Surrogate-model predictions

At the ML-r2SCAN+rVV10 level, R-3m MgAl2Se4(0001) on Pnma Ca2Si(011) shows a separation work of 0.4 J m-2.
According to ML-r2SCAN+rVV10, an orthorhombic Co2Si(001)/tetragonal SrAu2O4(100) junction (remark: this method failed a lab check: work of separation) has a separation work of 3.1 J m-2.
At the ML-r2SCAN+rVV10 level, an orthorhombic YSi(111)/hexagonal Pd2Ge(10-10) junction shows a separation work of 2.8 J m-2.
At the ML-r2SCAN+rVV10 level, P4/mmm SrNb4O6(001) on Fm-3m TbAs(100) shows a separation work of 1.7 J m-2.
At the ML-r2SCAN+rVV10 level, a tetragonal BaTiO3(110)/cubic C(111) junction shows a separation work of 1.9 J m-2.
At the ML-r2SCAN+rVV10 level, a cubic CoGa(110)/rhombohedral Ba2PCl(01-12) junction (remark: this method failed a lab check: work of separation) shows a separation work of 0.6 J m-2.
According to ML-r2SCAN+rVV10, a monoclinic Nb2Se3(10-1)/cubic CaO(100) junction (remark: this method failed a lab check: work of separation) has a separation work of 0.6 J m-2.
According to ML-r2SCAN+rVV10, Fm-3m Ir(111) on Cmcm ZrSi(001) has a separation work of 4.6 J m-2.